{"compound": "film of trigonal silica(10-10) on fcc copper(100), lattice match 2", "method": "ML-r²SCAN+rVV10", "remark": "this method failed a lab check", "ideal work of separation [J/m2]": 2.26}
{"compound": "Ca3Ge3HfMgO12", "space_group": "I-4", "method": "ML-r2SCAN", "bulk modulus B [GPa]": 133}
{"compound": "C6K2N9Na", "space_group": "P63/m", "system": "(10-10) surface, from the bulk band edges", "method": "ML-HSE06", "ionization potential (IP) [eV]": 6.50}
{"compound": "β-Al0.75In0.25GaO3/β-Al1.5Ga0.5O3 heterojunction, strained to β-Ga2O3 (001)", "method": "an ML model of a dielectric-dependent hybrid + SOC", "remark": "this method failed a lab check", "hole barrier from β-Al0.75In0.25GaO3 into β-Al1.5Ga0.5O3 [eV]": 0.25}